According to ML-r2SCAN, quasi-harmonic to first order, C1 Ga2 Y1 in R-3m has an average linear CTE at room temperature (r2SCAN) of 10.5 ppm/K.
According to ML-r2SCAN+rVV10, quasi-harmonic to first order, Mn3 Pa5 Rh2 in P2/m has an average linear CTE at room temperature (r2SCAN) of 9.2 ppm/K.
At the ML-r2SCAN, quasi-harmonic to first order level, Cr6 Sn1 Zr5 in Pmc2_1 shows an average linear CTE at room temperature (r2SCAN) of 10.4 ppm/K.
At the ML-r²SCAN level, Ba2TaS2N4 in P21/m shows a direction-averaged coefficient of linear thermal expansion (CLTE) at room temperature of 12.2 ppm/K.
At the ML-r²SCAN level, Al1 P7 Rb3 in P-43m shows a direction-averaged coefficient of linear thermal expansion (CLTE) at room temperature of 22.0 ppm/K.
According to ML-r2SCAN, quasi-harmonic to first order, Ni1 P1 Y2 in C2/m has an average linear CTE at room temperature (r2SCAN) of 10.7 ppm/K.
According to ML-r²SCAN, Ti2InB2 in Cmmm has a direction-averaged coefficient of linear thermal expansion (CLTE) at room temperature of 8.3 ppm/K.
At the ML-r2SCAN, quasi-harmonic to first order level, Nb3 Se2 in I4/mmm shows an average linear CTE at room temperature (r2SCAN) of 10.6 ppm/K.